## Al2CoCr (P4/mmm), Co_Cr–Cr_Co double antisite, charge: 0
ML-r2SCAN results
site-exchange energy for two neighboring atoms: 0.87 eV

## Hg4Cd4ZnMgS10 (R-3c), Cd_Mg–Mg_Cd double antisite, charge: 0
ML-r2SCAN+rVV10 results
site-exchange energy for two neighboring atoms: -0.16 eV

## V2OP (P63/mmc), O and P on each other's sites, charge: 0
ML-r2SCAN results
site-exchange energy for two neighboring atoms: 3.17 eV

## BP (P63mc), P and B on each other's sites, charge: 0
ML-r2SCAN+rVV10 results
site-exchange energy for two neighboring atoms: 3.34 eV

## K2YGe2Te7 (P21/c), Ge and K on each other's sites, charge: 0
ML-r2SCAN results
site-exchange energy for two neighboring atoms: 1.59 eV

## Pt3Cu3S4O2 (Imm2), Pt_S–S_Pt double antisite, charge: 0
ML-r2SCAN results
site-exchange energy for two neighboring atoms: 2.13 eV

## ScNi2Sn (P63/mmc), Sn and Sc on each other's sites, charge: 0
ML-r2SCAN results
site-exchange energy for two neighboring atoms: 2.04 eV

## Mo3CoAl12Mg17 (I4/mmm), Mo_Mg–Mg_Mo double antisite, charge: 0
ML-r2SCAN results
site-exchange energy for two neighboring atoms: 1.16 eV

## Sb7S (Cmcm), Sb and S on each other's sites, charge: 0
ML-r2SCAN results
site-exchange energy for two neighboring atoms: 0.11 eV

## W2Gd2O9 (P2_1/c), Gd_W–W_Gd double antisite, charge: 0
ML-r2SCAN+rVV10 results
site-exchange energy for two neighboring atoms: 4.08 eV

## HfW7N12 (P-31m), W and Hf on each other's sites, charge: 0
ML-r2SCAN results
site-exchange energy for two neighboring atoms: 1.69 eV

## SbTe2 (C2/m), Sb_Te–Te_Sb double antisite, charge: 0
ML-r2SCAN+rVV10 results
site-exchange energy for two neighboring atoms: 0.64 eV

## Sc6Sb5Te (C2/m), Sb and Sc on each other's sites, charge: 0
ML-r2SCAN results
site-exchange energy for two neighboring atoms: 6.07 eV

## AgLaSb (P6_3/mmc), Ag_Sb–Sb_Ag double antisite, charge: 0
ML-r2SCAN+rVV10 results
site-exchange energy for two neighboring atoms: 2.18 eV

## AuFe3 (Fm-3m), Fe_Au–Au_Fe double antisite, charge: 0
ML-r2SCAN results
site-exchange energy for two neighboring atoms: 0.17 eV

## Zn3Ru2Si (Fd-3m), Si_Zn–Zn_Si double antisite, charge: 0
ML-r2SCAN results
site-exchange energy for two neighboring atoms: 0.60 eV